# Output of a DFT surrogate

We ran ML-RPBE on the (10-12) surface of InNi2BiPt3 in P63/mmc and found that its ΔE_CO* (RPBE) is -1.54 eV. When hexagonal CdS(10-10) grown on SrTiO3(110), coincidence cell 3 is calculated with ML-r²SCAN+rVV10 (remark: this method failed a lab check), the W_sep is 0.64 J/m^2. We ran ML-HSE06 on amorphous 35.2Al2O3–28.7Ta2O5–36.1SiO2 (mol%) (remark: a learned potential made the glass) and found that its predicted band gap including tail states is 4.93 eV. When amorphous Hf61Zr31La8 oxide is calculated with ML-r²SCAN with HSE06's shift (remark: a learned potential made the glass; this method failed a lab check), the predicted optical gap E_opt from Tauc extrapolation is 5.30 eV.